Task: estimate the ML-r2SCAN result for TiFe$_{4}$Cu (F-43m).
Answer: inverse volume compressibility 152 GPa

Task: estimate the ML-r2SCAN + spin-orbit coupling result for Cs2NdCl5 (Pnma).
Answer: valence-band spin splitting 0.0 meV